Calculated results with some random noise added

compound; symmetry; case; method; result
wurtzite GaN; -; Be_Ga-Ge_Ga pair; approximate HSE06; binding energy of the pair in charge state 0 0.69 eV
wurtzite AlN; P63mc; Zr at an Al site next to an extra, interstitial N atom; approximate HSE06; neutral-state association energy 3.57 eV